Predictions of a model fitted to DFT for possibly hypothetical materials (not calculations).

We ran ML-HSE06+SOC on an Al0.875Ga0.125As0.0625P0.9375/Al0.1875Ga0.8125As0.75P0.25 heterostructure, coherently strained to (001)-oriented Al0.1875Ga0.8125P (remark: this method failed a lab check) and found that its valence band discontinuity ΔEv (positive if higher in Al0.875Ga0.125As0.0625P0.9375) is -0.9 eV.

When orthorhombic TlInBr3·2H2O in No. 54 is calculated with ML-r2SCAN+U (remark: without LO-TO splitting), the top zone-centre optical mode is 3652 1/cm.

When cubic Ti2Co2S7(211) surface in No. 227 is calculated with ML-r2SCAN, the ionization energy is 5.7 eV.

We ran ML-r2SCAN with HSE06 band edges on an O vacancy in monoclinic B2SiO5 in No. 14 (remark: further charges may be stable) and found that its acceptor level (0/−1) above Ev is 7.1 eV.

When a SrSnO3/Ba0.5Sr0.5ZrO3 heterostructure, coherently strained to (001)-oriented BaSnO3 is calculated with an ML model of a dielectric-dependent hybrid+SOC (remark: this method failed a lab check), the valence band discontinuity ΔEv (positive if higher in SrSnO3) is -0.1 eV.

When orthorhombic Bi3KO4F2(110) surface in No. 38 is calculated with ML-r2SCAN, the γ_surf is 0.4 J/m².

We ran ML-HSE06 on a neutral O vacancy in monoclinic Au5Gd3O12 in No. 15 (oxygen chemical potential at its upper limit) and found that its E_f is 2.0 eV.

When Gd10S19 in P6322 is calculated with ML-HSE06 with spin-orbit coupling, the estimated bandgap is 1.2 eV.

We ran ML-r2SCAN on AlLu on amorphous HfO2 (remark: a learned potential made the glass) and found that its unrelaxed W_sep is 3.3 J/m².

When K4Ag2AsP in Amm2 is calculated with ML-r2SCAN, the effective hole mass is 3.1 m_0.

When orthorhombic CaRb2SiO4 in No. 29 is calculated with ML-r2SCAN, the electronic part of the relative permittivity (εel) is 2.6.

When amorphous As32Se46Te22 is calculated with ML-r2SCAN+rVV10 (remark: a learned potential made the glass), the E-modulus is 16 GPa.

We ran ML-HSE06 on tetragonal NdLiS2 in No. 141 and found that its electronic part of the relative permittivity (εel) is 5.5.

We ran ML-r2SCAN on an amorphous SiO2/HfO2 gate stack with 50% Ta–50% Ra oxide dipole layer (remark: a learned potential made the glass; this method failed a lab check; the HfO2 is largely crystalline) and found that its ΔVT is -0.76 V.

When 1L-TiS3 contacted by Ti2CCl2 is calculated with ML-r2SCAN+rVV10 with HSE06 band edges (remark: this method failed a lab check), the barrier height ΦBn is 0.3 eV.

We ran ML-r2SCAN+rVV10 on monoclinic C7H5BiO5Pb in No. 14 and found that its conduction-band effective mass is 2.3 m_0.